Estimates for ideal, clean interfaces

When δ-Ni2Si(001) grown on M'-GdTaO4(001) is calculated with estimated r²SCAN+rVV10 (remark: this method failed a lab check: work of separation), the separation work is 1.59 J/m^2.
We ran estimated r²SCAN+rVV10 on TaN(10-10) (P-6m2) grown on hexagonal InN(10-10) (remark: this method failed a lab check: work of separation) and found that its separation work is 1.51 J/m^2.
We ran estimated r²SCAN+rVV10 on hexagonal Ru2B3(10-10) grown on tetragonal AgInS2(101) (remark: this method failed a lab check: work of separation) and found that its separation work is 1.79 J/m^2.
When I4/mmm TiGa3(101) on Fm-3m Au(100) is calculated with estimated r²SCAN+rVV10, the separation work is 2.71 J/m^2.
We ran estimated r²SCAN+rVV10 on cubic ScAl3(110) grown on rhombohedral Ni3Se2(11-20) and found that its separation work is 3.62 J/m^2.
We ran estimated r²SCAN+rVV10 on Pm-3m CoAl(111) on Fm-3m CaF2(111) (remark: this method failed a lab check: work of separation) and found that its separation work is 1.19 J/m^2.
When bcc Na(110) grown on cubic TmAu(110) is calculated with estimated r²SCAN+rVV10, the separation work is 1.05 J/m^2.
When Al(001)/Re-terminated ReB2(0001) is calculated with estimated r²SCAN+rVV10 (remark: this method has passed no lab check, and failed one on pairs that react), the ideal work of separation (W_sep) is 4.53 J/m^2.
When hexagonal WC(10-10) grown on γ′-Cu3Al(001) is calculated with estimated r²SCAN+rVV10, the separation work is 3.15 J/m^2.
We ran estimated r²SCAN+rVV10 on cubic Cu3Au(111) grown on L12 VRh3(100) and found that its separation work is 3.88 J/m^2.
When Pnma BaCu2Se2(001) on Pnma TlAgTe(001) is calculated with estimated r²SCAN+rVV10, the separation work is 0.92 J/m^2.
We ran estimated r²SCAN+rVV10 on L10 NbIr(101) grown on L12 ScRh3(111) and found that its separation work is 4.96 J/m^2.
We ran estimated r²SCAN+rVV10 on hexagonal Ru(10-11) grown on bcc Mo(110) and found that its separation work is 6.11 J/m^2.
When cubic Nb3Pt(110) grown on hexagonal Yb3Si5(10-11) is calculated with estimated r²SCAN+rVV10, the separation work is 3.68 J/m^2.
When Sn(100) on LiYF4(101) (scheelite structure) is calculated with estimated r²SCAN+rVV10 (remark: this method failed a lab check: a work of adhesion's change between two substrates), the ideal work of separation (W_sep) is 0.28 J/m^2.
We ran estimated r²SCAN+rVV10 on cubic LuRh2(110) grown on cubic InP(110) (remark: this method failed a lab check: work of separation) and found that its separation work is 2.89 J/m^2.
We ran estimated r²SCAN+rVV10 on Pm-3m LaMg(100) on F-43m TiCoSb(110) (remark: this method failed a lab check: work of separation) and found that its separation work is 2.53 J/m^2.
We ran estimated r²SCAN+rVV10 on orthorhombic CoGe2(110) grown on cubic ZnSe(110) (remark: this method failed a lab check: work of separation) and found that its separation work is 0.85 J/m^2.
We ran estimated r²SCAN+rVV10 on Ce(001)/SrHfO3(001) (remark: this method failed a lab check: a work of adhesion's change between two substrates) and found that its ideal work of separation (W_sep) is 1.8 J/m^2.
We ran estimated r²SCAN+rVV10 on tetragonal FePd(101) grown on hexagonal Nb5N6(0001) and found that its separation work is 2.56 J/m^2.
We ran estimated r²SCAN+rVV10 on B2 TiRe(110) grown on C15 ZrW2(110) and found that its separation work is 5.55 J/m^2.
When tetragonal TaAs(001) grown on cubic Co2MnSi(111) is calculated with estimated r²SCAN+rVV10, the separation work is 4.93 J/m^2.
When tetragonal CuAu(001) grown on rhombohedral TlBiS2(0001) is calculated with estimated r²SCAN+rVV10 (remark: this method failed a lab check: work of separation), the separation work is 0.74 J/m^2.
When Ce(001)/LiYF4(112) is calculated with estimated r²SCAN+rVV10 (remark: this method failed a lab check: a work of adhesion's change between two substrates), the ideal work of separation (W_sep) is 0.79 J/m^2.
When antiperovskite Na3OCl(100) grown on monoclinic TaON(11-1) is calculated with estimated r²SCAN+rVV10, the separation work is 1.6 J/m^2.
We ran estimated r²SCAN+rVV10 on hexagonal AuSn(0001) grown on tetragonal TiAl(101) and found that its separation work is 2.76 J/m^2.
We ran estimated r²SCAN+rVV10 on monoclinic Ta6S(10-1) grown on MAX-phase Ti2AlN(0001) and found that its separation work is 4.1 J/m^2.
We ran estimated r²SCAN+rVV10 on hexagonal MoC(11-20) grown on fcc Ni(100) and found that its separation work is 4.42 J/m^2.
When orthorhombic ScAlO3(110) grown on corundum-type Mg4Nb2O9(0001) is calculated with estimated r²SCAN+rVV10, the separation work is 1.75 J/m^2.
When monoclinic Cu2SiSe3(010) grown on tetragonal CuGaS2(101) is calculated with estimated r²SCAN+rVV10, the separation work is 0.39 J/m^2.
We ran estimated r²SCAN+rVV10 on hexagonal Ti(0001) grown on orthorhombic HfSi2(010) and found that its separation work is 5.28 J/m^2.
When palmierite-type Ba3P2O8(0001) grown on cubic Rb2Se(111) is calculated with estimated r²SCAN+rVV10, the separation work is 0.76 J/m^2.